- La4BiSb2Se (space group P2/m): ML-r2SCAN+rVV10 shear modulus 34.2 GPa
- tetragonal Rb$_2$PdCl$_2$F$_4$ (space group #139): ML-r2SCAN+U effective mass of a hole (m*$_h$) 3.21 mₑ
- monoclinic C$_6$H$_8$NO$_3$P (space group #4), Mg on the H site: ML-r2SCAN with HSE06 band edges (remark: further charges may be stable) trap level E$_t$ − E$_v$ (0/1-) 3.83 eV
- a-SiO$_2$ covered by W$_3$Ca: ML-DFT (r2SCAN) (remark: a learned potential made the glass; this method failed a lab check) effective gate work function φ$_m$,eff 3.07 eV
- Bi2TeO6 (space group Cmce), (001) surface, from the bulk band edges: ML-hybrid DFT (HSE06) ionisation energy 7.03 eV
- orthorhombic CaNb$_2$O$_6$ (space group #60): ML-r2SCAN, quasi-harmonic to first order average linear CTE at 300 K (r2SCAN) 7.7 ppm/K
- SrGa9Te9As5 (space group P-1): ML-r2SCAN+rVV10 bulk elastic modulus 31.5 GPa
- tetragonal Cr$_3$As$_4$O$_{14}$ (space group #136): ML-r2SCAN+U+rVV10 shear modulus 77 GPa
- SrAl2GeO6 (space group P312): ML-DFT (r2SCAN) (remark: without LO-TO splitting) highest-frequency Γ mode without LO–TO splitting 807 1/cm
- amorphous W–Al–Nb alloy (68 at.% W, 22 at.% Al and 10 at.% Nb): ML-DFT (r2SCAN) (remark: a learned potential made the glass) density ρ 14.47 g cm⁻³
- cubic HgPt$_2$S$_4$ (space group #227), neutral Hg monovacancy, Hg-rich limit: ML-DFT (r2SCAN) ΔE$_f$ 1.15 eV
- Y3GaRh (space group Pm-3m), (210) surface: ML-DFT (r2SCAN) surface energy 1.14 J m-2
- β-AlGaO$_3$/β-Al$_{1.5}$In$_{0.25}$Ga$_{0.25}$O$_3$ heterojunction grown on β-AlIn$_{0.25}$Ga$_{0.75}$O$_3$(001): an ML model of a dielectric-dependent hybrid + SOC (remark: this method failed a lab check) conduction band step from β-AlGaO$_3$ to β-Al$_{1.5}$In$_{0.25}$Ga$_{0.25}$O$_3$ -0.04 eV
- In$_{0.6875}$Ga$_{0.3125}$P/In$_{0.1875}$Al$_{0.8125}$As$_{0.75}$Sb$_{0.25}$ heterojunction grown on InP(001): ML-HSE06 + SOC (remark: this method failed a lab check) valence band step from In$_{0.1875}$Al$_{0.8125}$As$_{0.75}$Sb$_{0.25}$ to In$_{0.6875}$Ga$_{0.3125}$P -0.22 eV
- monoclinic La$_9$Zn$_6$Cu$_5$Pd$_7$ (space group #12): ML-DFT (PBEsol) room-temperature resistivity 79 μΩ-cm
- monoclinic LiIn$_4$Se$_2$O$_{13}$ (space group #14): ML-DFT (r2SCAN) conduction-band effective mass 2.21 mₑ